# Surrogate-model predictions for possibly hypothetical materials

ML-r²SCAN+rVV10 with HSE06 band edges gives a substitutional As impurity at the Se site (As_Se) in MnHfSe₃ in P3̄1m (in the growth environment that most promotes this defect) (remark: further charges may be stable) a defect formation energy E^f for a mid-gap Fermi level of 0.91 eV. ML-r²SCAN+rVV10 with HSE06 band edges predicts that a substitutional P impurity at the Se site (P_Se) in ordered Bi₂Se₁.₅S₁.₅ in Pmc2₁ (in the growth environment that most promotes this defect) (remark: further charges may be stable) has a defect formation energy E^f for a mid-gap Fermi level of 0.82 eV. ML-r²SCAN with HSE06 band edges predicts that a vacancy on the N sublattice (V_N) in GaMg₂NbN₄ in Pmn2₁ (in the growth environment that most promotes this defect) (remark: further charges may be stable) has a defect formation energy E^f for a mid-gap Fermi level of 2.03 eV. an ML model of the study of a defect (r²SCAN, against HSE06's band edges) gives interstitial Zn in RaBaAlNbO6 in F-43m (remark: further charges may be stable) a defect formation energy at mid-gap under the most favorable growth conditions of 3.18 eV. an ML model of the study of a defect (r²SCAN, against HSE06's band edges) gives H at an interstitial site (Hᵢ) in SrZn₂O₃ in Immm (remark: further charges may be stable) a defect formation energy at mid-gap under the most favorable growth conditions of 0.66 eV. ML-r²SCAN with HSE06 band edges predicts that a substitutional F impurity at the S site (F_S) in NaCuTiS₃ in Pnma (in the growth environment that most promotes this defect) (remark: further charges may be stable) has a defect formation energy E^f for a mid-gap Fermi level of 0.65 eV. ML-r²SCAN+rVV10 with HSE06 band edges predicts that a substitutional O impurity at the S site (O_S) in HfS₂ in P3̄m1 (in the growth environment that most promotes this defect) (remark: further charges may be stable) has a defect formation energy E^f for a mid-gap Fermi level of 0.57 eV. ML-r²SCAN+rVV10 with HSE06 band edges predicts that H at an interstitial site (Hᵢ) in Gd₃NiAlO₇ in P6₃ (in the growth environment that most promotes this defect) (remark: further charges may be stable) has a defect formation energy E^f for a mid-gap Fermi level of 1.27 eV. ML-r²SCAN with HSE06 band edges predicts that a substitutional Ni impurity at the Zn site (Ni_Zn) in AgZn₂InS₄ in I4̄2m (in the growth environment that most promotes this defect) (remark: further charges may be stable) has a defect formation energy E^f for a mid-gap Fermi level of 0.37 eV. ML-r²SCAN+rVV10 with HSE06 band edges gives a substitutional Ag impurity at the Hg site (Ag_Hg) in ZnHg₂Se₃ in Imm2 (in the growth environment that most promotes this defect) (remark: further charges may be stable) a defect formation energy E^f for a mid-gap Fermi level of 0.46 eV. ML-r²SCAN with HSE06 band edges gives a substitutional N impurity at the O site (N_O) in GaVO₄ in Cmcm (in the growth environment that most promotes this defect) (remark: further charges may be stable) a defect formation energy E^f for a mid-gap Fermi level of 3.71 eV. ML-r²SCAN with HSE06 band edges predicts that antisite N on the Si sublattice (N_Si) in CuSi₂O₂N₂ in Pbcn (in the growth environment that most promotes this defect) (remark: further charges may be stable) has a defect formation energy E^f for a mid-gap Fermi level of 7.57 eV. ML-r²SCAN with HSE06 band edges predicts that a native O interstitial (Oᵢ) in tetragonal Y₂Ge₂O₇ (in the growth environment that most promotes this defect) (remark: further charges may be stable) has a defect formation energy E^f for a mid-gap Fermi level of 2.41 eV. ML-r²SCAN with HSE06 band edges predicts that Ge on Ag's site in Ag2FeGeSe4 in Pmn21 (in the growth that favours it most) (remark: further charges may be stable) has a defect formation energy E^f for a mid-gap Fermi level of 1.12 eV. an ML model of the study of a defect (r²SCAN, against HSE06's band edges) predicts that H at an interstitial site (Hᵢ) in antifluorite Mg₂C (remark: further charges may be stable) has a defect formation energy at mid-gap under the most favorable growth conditions of 0.70 eV. ML-r²SCAN with HSE06 band edges predicts that a native Dy interstitial (Dyᵢ) in Li₃DyP₂ in P3̄m1 (in the growth environment that most promotes this defect) (remark: further charges may be stable) has a defect formation energy E^f for a mid-gap Fermi level of 2.00 eV. ML-r²SCAN with HSE06 band edges predicts that a substitutional Cl impurity at the O site (Cl_O) in SrO in Fm3̄m (in the growth environment that most promotes this defect) (remark: further charges may be stable) has a defect formation energy E^f for a mid-gap Fermi level of -0.10 eV. ML-r²SCAN with HSE06 band edges predicts that F on O's site in MgGeO3 in R3c (in the growth that favours it most) (remark: further charges may be stable) has a defect formation energy E^f for a mid-gap Fermi level of -0.14 eV. an ML model of the study of a defect (r²SCAN, against HSE06's band edges) predicts that Er on Au's site in AuPN2 in I-42d (remark: further charges may be stable) has a defect formation energy at mid-gap under the most favorable growth conditions of 3.74 eV. an ML model of the study of a defect (r²SCAN, against HSE06's band edges) predicts that a substitutional N impurity at the O site (N_O) in Na₂PtO₂ in Immm (remark: further charges may be stable) has a defect formation energy at mid-gap under the most favorable growth conditions of 2.16 eV. ML-r²SCAN with HSE06 band edges gives a substitutional Mg impurity at the Li site (Mg_Li) in Li₃AlBi₂ in Ibam (in the growth environment that most promotes this defect) (remark: further charges may be stable) a defect formation energy E^f for a mid-gap Fermi level of 0.41 eV. an ML model of the study of a defect (r²SCAN, against HSE06's band edges) predicts that H at an interstitial site (Hᵢ) in ordered CdSe₀.₇₅S₀.₂₅ in Pmn2₁ (remark: further charges may be stable) has a defect formation energy at mid-gap under the most favorable growth conditions of 1.24 eV. ML-r²SCAN with HSE06 band edges gives a vacancy on the Se sublattice (V_Se) in Na₄Lu₆Ag₂Te₃Se₃O₆ in P3̄ (in the growth environment that most promotes this defect) (remark: further charges may be stable) a defect formation energy E^f for a mid-gap Fermi level of 2.31 eV. an ML model of the study of a defect (r²SCAN, against HSE06's band edges, with one trapped carrier's self-interaction removed) gives a substitutional Au impurity at the B site (Au_B) in Mg₃BN₃ in P4/mmm (remark: further charges may be stable) a defect formation energy at mid-gap under the most favorable growth conditions of 3.84 eV. ML-r²SCAN with HSE06 band edges predicts that a native Mg interstitial (Mgᵢ) in olivine Mg₂GeO₄ (in the growth environment that most promotes this defect) (remark: further charges may be stable) has a defect formation energy E^f for a mid-gap Fermi level of 1.48 eV. ML-r²SCAN with HSE06 band edges predicts that a substitutional Pm impurity at the Ca site (Pm_Ca) in monoclinic Sr₂CaWO₆ (in the growth environment that most promotes this defect) (remark: further charges may be stable) has a defect formation energy E^f for a mid-gap Fermi level of -1.33 eV. ML-r²SCAN with HSE06 band edges gives a substitutional Y impurity at the O site (Y_O) in Mg₂P₂O₇ in C2/m (in the growth environment that most promotes this defect) (remark: further charges may be stable) a defect formation energy E^f for a mid-gap Fermi level of 5.21 eV. ML-r²SCAN with HSE06 band edges gives antisite Mg on the Ba sublattice (Mg_Ba) in BaMg₂(PO₄)₂ in P2₁/c (in the growth environment that most promotes this defect) (remark: further charges may be stable) a defect formation energy E^f for a mid-gap Fermi level of 1.58 eV. ML-r²SCAN+rVV10 with HSE06 band edges gives antisite Ba on the Sn sublattice (Ba_Sn) in ordered BaSi₀.₅Sn₀.₅Se₁.₅S₁.₅ in Cm (in the growth environment that most promotes this defect) (remark: further charges may be stable) a defect formation energy E^f for a mid-gap Fermi level of 2.58 eV. ML-r²SCAN with HSE06 band edges gives antisite Ag on the Se sublattice (Ag_Se) in Zn₁₀NiAgTe₂Se₁₀ in P2₁/c (in the growth environment that most promotes this defect) (remark: further charges may be stable) a defect formation energy E^f for a mid-gap Fermi level of 1.52 eV. ML-r²SCAN+rVV10 with HSE06 band edges predicts that a substitutional Pm impurity at the Mg site (Pm_Mg) in Mg₃Te₂Se in Cc (in the growth environment that most promotes this defect) (remark: further charges may be stable) has a defect formation energy E^f for a mid-gap Fermi level of 0.85 eV. ML-r²SCAN with HSE06 band edges gives antisite Ca on the Mg sublattice (Ca_Mg) in CaMg₂SbAs in P3m1 (in the growth environment that most promotes this defect) (remark: further charges may be stable) a defect formation energy E^f for a mid-gap Fermi level of 0.56 eV.